Calculated results with some random noise added

When substitutional sulfur on the oxygen sublattice next to an O_i interstitial in m-HfO2 is calculated with approximate HSE06 (remark: S_O–O_i(0) has rearranged away from the named sites), the binding energy in the neutral charge state is 2.45 eV. When a complex of substitutional Cl on the O sublattice and Si replacing a Zr atom in monoclinic ZrO2 is calculated with approximate HSE06, the E_B (neutral) is 1.4 eV.